Machine-learning estimates, not calculations

Compound	Space group	System	Method	Remark	Result
ceria (CeO2)	Fm-3m	cobalt interstitial next to iodine at the oxygen position	surrogate HSE06	-	Eb (positive if bound) for I_O⁺ + Co_i⁺ -> (I_O-Co_i)²⁺ 0.22 eV
wurtzite ZnO	P63mc	Be on Zn's site next to Mo on Zn's site	ML-estimated HSE06	shallow levels aren't counted	ε(+/2+) − Ev 1.88 eV
hexagonal GaN	-	gallium interstitial next to chlorine at the nitrogen position	ML-predicted HSE06	-	Eb (positive if bound) for Cl_N²⁺ + Ga_i³⁺ -> (Cl_N-Ga_i)⁵⁺ -2.38 eV
β-Ga2O3	-	iodine at the oxygen position next to bromine at the oxygen position	surrogate HSE06	-	Eb (positive if bound) for Br_O⁺ + I_O³⁺ -> (Br_O-I_O)⁴⁺ -0.61 eV
HfZrO4	Pc	nitrogen at the oxygen position next to potassium at the hafnium position, ordered mixed crystal	ML-HSE06	-	Eb (positive if bound) for K_Hf³⁻ + N_O⁺ -> (K_Hf-N_O)²⁻ 1.37 eV
alpha-Al2O3	R-3c	B on Al's site next to Ge on Al's site	ML-HSE06	-	Eb (positive if bound) for EF at the VBM -0.36 eV
monoclinic HfO2	P21/c	Se on O's site next to a vacancy of Hf	ML-predicted HSE06	-	Eb (positive if bound) for Se_O⁰ + V_Hf⁰ -> (Se_O-V_Hf)⁰ 5.86 eV
ordered crystalline InGaZnO4	-	tantalum diffusing interstitially, +3 charge state	surrogate HSE06	-	migration barrier 1.27 eV
tetragonal SrTiO3	-	phosphorus diffusing interstitially, -1 charge state	estimated r2SCAN	-	migration barrier 1.23 eV
bixbyite In2O3	-	sodium at the indium position next to beryllium at the indium position	ML-estimated HSE06	shallow levels aren't counted	ε(−/0) − Ev 1.1 eV
Si	Fd-3m	N migration by the vacancy mechanism, diamond-cubic, on Si's site, paired with a vacancy of Si, charge +2	ML-estimated HSE06	-	migration barrier 2.63 eV
TiN	Fm-3m	Cr migration by the vacancy mechanism, rock-salt, on N's site, paired with a vacancy of N	ML-estimated r2SCAN	-	migration barrier 3.76 eV
wurtzite AlN	-	scandium at the aluminum position next to molybdenum at the aluminum position	surrogate HSE06	-	Eb (positive if bound) for Mo_Al²⁺ + Sc_Al⁰ -> (Mo_Al-Sc_Al)²⁺ 0.04 eV
bixbyite Sc2O3	-	palladium diffusing interstitially, +4 charge state	ML-r2SCAN	-	migration barrier 2.2 eV
cubic Y2O3	-	germanium at the yttrium position next to carbon at the yttrium position	ML-estimated HSE06	shallow levels aren't counted	ε(2−/0) − Ev 4.17 eV
A-type La2O3	-	selenium at the oxygen position next to germanium at the lanthanum position	ML-HSE06	-	Eb (positive if bound) for EF at the CBM 1.1 eV